Q: What does ML-r²SCAN give for HgCdSi2S4 (space group P21, No. 4)?
A: The r2SCAN electronic dielectric constant is 6.40.

Task: estimate the ML-HSE result for melt-quenched amorphous Te0.57As0.35Si0.08 (remark: a learned potential made the glass).
Answer: estimated E_g excluding tail states 1.44 eV

Task: estimate the ML-HSE result for FrCsZn2B6H24 (space group I-4).
Answer: ion-clamped dielectric constant 2.36

Task: estimate the ML-r²SCAN with HSE06 band edges result for Ag3In on AlGaN2(10-10) (remark: this method failed a lab check).
Answer: φ_Bn 2.07 eV

Task: estimate the ML-r²SCAN+rVV10 result for C6H6AgClO4 (space group Cmcm, No. 63).
Answer: electron effective mass m* 2.8 m₀

Q: What does ML-r²SCAN+rVV10 give for the Ir(110)/monolayer ZrSe2 contact?
A: The work of adhesion W_adh for rigid separation is 1.85 J m⁻².

Q: What does ML-r²SCAN+rVV10 with HSE06 band edges give for I4/mmm Ba2ZrO4(110) on Pmc21 InGaN2(010) [wurtzite (10-10)]?
A: The barrier height for holes going from the film to the substrate is -1.37 eV.

Q: What does ML-r²SCAN give for BaIrSi2 (space group C2221)?
A: The E_form is -0.75 eV atom⁻¹.